Estimated by a model fitted to DFT

With ML-predicted HSE06 hybrid DFT, we obtain for C on O's site next to interstitial Co in ceria (CeO2) (space group Fm-3m) (remark: shallow levels aren't counted) a transition level above valence band (+8/+7) of 1.35 eV. Calculations on a C substitutional on Ga paired with Li at an interstitial site in hexagonal gallium nitride with ML-predicted HSE06 hybrid DFT yield a binding energy (positive if they attract) (between neutral defects) of 0.95 eV. With ML-estimated HSE06 hybrid DFT, we obtain for S on N's site next to W on Al's site in wurtzite AlN (space group P63mc) (remark: shallow levels aren't counted) a transition level below conduction band (0/-1) of 0.74 eV. Calculations on a Hf substitutional on Ga paired with Mn at an interstitial site in zinc-blende gallium phosphide (space group F-43m) with estimated HSE06 hybrid DFT (remark: shallow levels aren't counted) yield a transition level above valence band (+3/+2) of 0.06 eV. With surrogate HSE06 hybrid DFT, we obtain for a N substitutional on O paired with N at an interstitial site in monoclinic hafnium oxide (space group P21/c) (remark: shallow levels aren't counted) a transition level above valence band (+2/+1) of 2.11 eV. Calculations on C diffusing interstitially in rutile germanium dioxide (space group P42/mnm) (charge state 0) with surrogate r2SCAN meta-GGA yield a migration barrier of 1.8 eV. Calculations on Se on S's site next to Se on S's site in 2H-WS2 (space group P63/mmc) with ML-HSE06 hybrid DFT yield a binding energy (positive if they attract) (between neutral defects) of -0.1 eV. With surrogate HSE06 hybrid DFT, we obtain for an In substitutional on Ti paired with Fe at an interstitial site in anatase titanium dioxide (space group I41/amd) (remark: shallow levels aren't counted) a transition level above valence band (+1/0) of 2.43 eV. Calculations on Pt diffusing interstitially in rutile tin dioxide (space group P42/mnm) (charge state +4) with ML-r2SCAN meta-GGA yield a migration barrier of 1.76 eV. Calculations on the Be–vacancy pair moving on the B sublattice in zinc-blende boron nitride (space group F-43m) (charge state -4) with surrogate r2SCAN meta-GGA yield a migration barrier of 2.92 eV. With ML-estimated HSE06 hybrid DFT, we obtain for a substitutional Pd dopant paired with a substitutional Sn dopant in silicon-I a binding energy (positive if they attract) (Pd_Si(+2) + Sn_Si(0) → Pd_Si–Sn_Si(+2)) of 0.24 eV. With ML-estimated HSE06 hybrid DFT, we obtain for Ca on Al's site next to interstitial Cl in alpha-Al2O3 (space group R-3c) (remark: shallow levels aren't counted) a transition level above valence band (+1/0) of 0.96 eV. With ML-estimated HSE06 hybrid DFT, we obtain for a Si monovacancy paired with Cu at an interstitial site in α-quartz silica (space group P3221) (remark: shallow levels aren't counted) a transition level above valence band (+1/0) of 2.57 eV. With ML-predicted r2SCAN meta-GGA, we obtain for the vanadium–vacancy pair moving on the C sublattice in 4H-silicon carbide (space group P63mc) (charge state +1) a migration barrier of 5.1 eV. With ML-predicted r2SCAN meta-GGA, we obtain for Co diffusing interstitially in zinc-blende ZnS (space group F-43m) (charge state +1) a migration barrier of 0.6 eV. Calculations on a Sb substitutional on Sn paired with an O monovacancy in tetragonal tin monoxide with ML-HSE06 hybrid DFT yield a binding energy (positive if they attract) (Sb_Sn(+1) + v_O(0) → Sb_Sn–v_O(+1)) of 0.38 eV. Calculations on a Si substitutional on Zr paired with a Zn substitutional on Zr in baddeleyite (zirconia) with surrogate HSE06 hybrid DFT yield a binding energy (positive if they attract) (Si_Zr(+1) + Zn_Zr(0) → Si_Zr–Zn_Zr(+1)) of 0.96 eV. With ML-HSE06 hybrid DFT, we obtain for a Be substitutional on Mo paired with a Nb substitutional on Mo in 2H-molybdenum disulfide (remark: shallow levels aren't counted) a transition level above valence band (-2/-3) of 1.12 eV. With ML-estimated HSE06 hybrid DFT, we obtain for a Cl substitutional on N paired with O on the N site in orthorhombic disilicon dinitride oxide (space group Cmc21) (remark: shallow levels aren't counted) a transition level above valence band (+3/+1) of 2.62 eV. Calculations on N diffusing interstitially in bixbyite indium oxide (space group Ia-3) (charge state +1) with ML-predicted r2SCAN meta-GGA yield a migration barrier of 1.68 eV. With ML-estimated HSE06 hybrid DFT, we obtain for a Ge substitutional on Zn paired with a Nb substitutional on In in monoclinic IGZO (space group P2/m) (an ordered alloy) (remark: shallow levels aren't counted) a transition level above valence band (+4/+2) of 2.9 eV. Calculations on a Ge substitutional on Hf paired with a Se substitutional on O in zircon-type hafnium silicate with ML-estimated HSE06 hybrid DFT yield a binding energy (positive if they attract) (between neutral defects) of 1.24 eV. With ML-estimated r2SCAN meta-GGA, we obtain for Ru diffusing interstitially in rhombohedral lithium tantalate (space group R3c) (charge state +4) a migration barrier of 3.17 eV. With ML-r2SCAN meta-GGA, we obtain for Se migration by the interstitial mechanism in Y3Al5O12 (space group Ia-3d) (garnet, charge 0) a migration barrier of 0.8 eV. With ML-predicted HSE06 hybrid DFT, we obtain for Nb on La's site next to interstitial H in rhombohedral LaAlO3 (space group R-3c) (remark: shallow levels aren't counted) a transition level above valence band (0/-1) of 4.56 eV. Calculations on a P substitutional on O paired with N at an interstitial site in wurtzite zinc oxide (space group P63mc) with surrogate HSE06 hybrid DFT yield a binding energy (positive if they attract) (P_O(-1) + N_i(0) → P_O–N_i(-1)) of 0.42 eV. With ML-HSE06 hybrid DFT, we obtain for a substitutional In dopant paired with a substitutional Zn dopant in diamond-cubic germanium (space group Fd-3m) a binding energy (positive if they attract) (In_Ge(-1) + Zn_Ge(-2) + h⁺ → In_Ge–Zn_Ge(-2)) of -0.27 eV. Calculations on a C substitutional on Se paired with a Cl substitutional on Se in zinc-blende ZnSe (space group F-43m) with ML-estimated HSE06 hybrid DFT (remark: shallow levels aren't counted) yield a transition level above valence band (+1/0) of 0.28 eV. With estimated HSE06 hybrid DFT, we obtain for a Mg substitutional on Y paired with H at an interstitial site in cubic yttrium oxide a binding energy (positive if they attract) (Mg_Y(-1) + H_i(+1) → Mg_Y–H_i(0)) of 0.68 eV. With estimated HSE06 hybrid DFT, we obtain for a P substitutional on O paired with Cr at an interstitial site in wurtzite beryllium oxide a binding energy (positive if they attract) (Fermi level at mid-gap) of 2.5 eV. With surrogate HSE06 hybrid DFT, we obtain for a N substitutional on O paired with a Hf self-interstitial in monoclinic ordered Hf0.5Zr0.5O2 (space group Pc) (an ordered alloy) a binding energy (positive if they attract) (N_O(-1) + Hf_i(-2) → N_O–Hf_i(-3)) of 0.14 eV. Calculations on a Hf substitutional on In paired with an In self-interstitial in zinc-blende indium phosphide (space group F-43m) with ML-estimated HSE06 hybrid DFT (remark: shallow levels aren't counted) yield a transition level below conduction band (+2/+1) of 0.1 eV.